amorphous GeAsTeSe (atomic ratio Ge:As:Te:Se = 11:15:44:30) | ML-r²SCAN+rVV10 (remark: a learned potential made the glass) | elastic modulus 17.0 GPa
Zn2SiO4 (210) in P4122 | ML-r2SCAN | surface energy γ 1.26 J m⁻²
Pd5MgAu3In (103) in P4/nmm | ML-r2SCAN | E_vac − EF 4.71 eV
BaO in R-3m, (01-12) surface | an ML model of the study of adsorption in HSE06+D4 (starting from r²SCAN's structures) | ΔE_ads of S (HSE06-D4) -0.68 eV
Ca3Bi2Ge3O12 in Ia-3d | ML-r2SCAN | electronic dielectric permittivity εel (r2SCAN meta-GGA) 4.03
zirconium trialuminide/hafnium oxide, with 4.5 interfacial O atoms per nm² | ML-r2SCAN (remark: a learned potential made the glass; this method failed a lab check) | effective gate work function φm,eff 3.57 eV
ScFe2Ge2 in I4/mmm, (102) surface | ML-r2SCAN | E_vac − EF 4.10 eV
PdCu/silicon(111), with interfacial Ge | ML-r2SCAN | interfacial energy -0.81 J m⁻²
amorphous Al–Hf–O–N (24.8 at.% Al, 18.7 at.% Hf, 20.3 at.% O and 36.2 at.% N) | ML-r2SCAN (remark: a learned potential made the glass) | low-frequency dielectric constant 16.4
Ir in Au at 600 K | ML-r2SCAN | free energy of grain boundary segregation -0.06 eV
K2(SH)Cl in P4/nmm | ML-r²SCAN+rVV10 | effective mass of a hole (m*h) 4.8 mₑ
Hf3N4 (21-34) in R-3m, from the bulk band edges | ML-HSE06 | VBM depth below vacuum 4.39 eV
Tl2Co(CO3)2 in R-3m | ML-r2SCAN | conduction-band effective mass 2.24 mₑ
Ba3Al8SnTe16 (100) in C2 | ML-r2SCAN | VBM depth below vacuum 5.28 eV
C11H17HgCl2N3 in P-1 | ML-r²SCAN+rVV10 | effective mass of a hole (m*h) 5.7 mₑ
SrMnCuP2 in I-4m2 | ML-r2SCAN | bulk modulus K 64 GPa